Approximate values: calculated results with some random noise added.

Approximate DFT (r2SCAN) energy difference ΔE (Al site in the bulk-like region of AlAs minus main interfacial site) for substitutional Mn on the Al or Ga site at the AlAs/GaAs(001) heterointerface (2D concentration of 1.56×10¹⁴ atoms per cm²): 0.11 eV.
Note on Si substituting for Al, Ga or In at the In0.5Al0.5As/In0.5Ga0.5As(001) interface (2D concentration of 1.44×10¹⁴ atoms per cm²): energy difference ΔE (In site in the bulk-like region of In0.5Ga0.5As minus main interfacial site) with approximate DFT (r2SCAN) is -0.04 eV.
Q: What is the approximate hybrid DFT (HSE06) ΔE (interface interstitial minus main interface site) for interstitial H at the Ge/Si0.25Ge0.75(001) interface (2D concentration of 1.59×10¹⁴ atoms per cm²) (remark: the alloy is an ordered stand-in)? A: 0.0 eV.
Here the energy difference ΔE (As site in the bulk-like region of In0.5Al0.5As minus main interfacial site) for substitutional S on the As site at the In0.5Al0.5As/In0.5Ga0.5As(001) interface (2D concentration of 1.44×10¹⁴ atoms per cm²) is given by approximate DFT (r2SCAN) as about 0.04 eV.
Property: site energy w.r.t. the main interface site (substitutional, bulk-like Si); system: N incorporated on Ge or Si sites at the boundary between the Si0.5Ge0.5 layer and the underlying Si(111) (2D concentration of 1.95×10¹⁴ atoms per cm²) (remark: another sort of site lies lower; the alloy is an ordered stand-in); approximate hybrid DFT (HSE06) value: about 0.2 eV.
Using approximate DFT (r2SCAN), we find that the ΔE vs. main interface site (Sb site, GaSb atomic layer 1) for N in place of Sb at the interface of InAs on GaSb(001) (1.33×10¹⁴ per cm²) is about -0.08 eV.
